These calculated values have been blurred a little, so none is exact

approximate HSE06 run on 2H-WS2 [P63/mmc], C substituting for S next to a missing W atom finished: fixed-charge binding energy for C_S(-1) + v_W(-1) → C_S–v_W(-2) = 0.31 eV
approximate HSE06 run on zinc-blende InP [F-43m], Cd on In's site next to a vacancy of In (remark: Cd_In–v_In(0) can rearrange into a lower defect; the host may rearrange around Cd_In–v_In(0); Cd_In–v_In can rearrange into a lower defect; v_In(0) can rearrange into a lower defect; the host may rearrange around v_In(0); v_In can rearrange into a lower defect) finished: binding energy, neutral complex from neutral partners = 2.61 eV